# Output of a DFT surrogate for real and hypothetical materials (not first-principles results)

With ML-r2SCAN meta-GGA, we obtain for NaFe3B3O9F (space group P21/m) a volume of 10.15 Å³/atom.
Calculations on the TiSe/β-Ga2O3(-201) metal-semiconductor junction with ML-r²SCAN with HSE06 band edges (remark: this method failed a lab check) yield a hole barrier of 4.55 eV.